| Crystal | Symmetry | Case | Functional | Remark | Result |
|---|---|---|---|---|---|
| Ag3Al8Ga | Pm-3m | - | ML-r²SCAN | - | heat of formation 0.00 eV/atom |
| P63/mmc Tl(10-10) on Pbcn CaNb2O6(010) | - | - | ML-r2SCAN+rVV10 with HSE06 band edges | this method failed a lab check | Schottky barrier Φn 0.73 eV |
| GeLi2S4Si | I-42m | - | an ML model of an optimally tuned hybrid with spin-orbit coupling | - | estimated bandgap energy 2.95 eV |
| non-crystalline HfLaZrOxNy (Hf:La:Zr = 40:37:23, O:N = 78:22) | - | - | ML-r2SCAN+rVV10 | a learned potential made the glass | formation energy -3.26 eV/atom |
| PPbSn3 (0001) | R-3 | - | ML-r2SCAN+rVV10 | - | surface energy per unit area 0.30 J/m^2 |
| Co9Cu12In3Ir2Sn8 | P2/m | - | ML-r²SCAN | - | modulus of rigidity (G) 56 GPa |
| AlV3O9 | Cc | - | ML-HSE | - | estimated bandgap energy 3.82 eV |
| As4GeSn2 | I-42m | at 300 kelvin | ML-r²SCAN | - | lattice thermal conductivity without isotope scattering 9.0 W m⁻¹ K⁻¹ |
| amorphous S-Te-Ge (30 at.% Te and 25 at.% Ge, balance S) | - | - | ML-r2SCAN+rVV10 | a learned potential made the glass | formation energy -0.15 eV/atom |
| CuIn2O4 | Fd-3m | pair of In_Cu and Cu_In antisite defects, charge: 0 | ML-r²SCAN | - | energy cost of swapping two nearby atoms 0.35 eV |
| Ca3MoSe6 | R-3 | (01-12) surface, from the bulk band edges | ML-HSE | - | ionization energy 5.34 eV |
| Al2Mo2RhTiV2 | P3m1 | - | ML-r²SCAN | - | intraband plasma frequency 2.50 eV |
| GaGe | Cmc21 | - | ML-r²SCAN | - | bulk elastic modulus 63 GPa |
| NiSe4Ta2 (0001) | P-3m1 | - | ML-r2SCAN+rVV10 | - | vacuum work function 5.44 eV |
| BiN9 (010) | P21/m | - | ML-r²SCAN | - | ionization energy 7.31 eV |
| amorphous LaAlON (31.1 at.% La, 10.4 at.% Al, 50.9 at.% O and 7.6 at.% N) | - | - | an ML model of a learned potential | - | mass density 5.46 g/cm³ |